Properties predicted by machine learning (not first-principles results)

compound & symmetry & theory & effective mass of electrons [m₀] \\
\hline
Nb3Mo4S3O21 & C2/c, No. 15 & ML-r2SCAN+U & 4.0 \\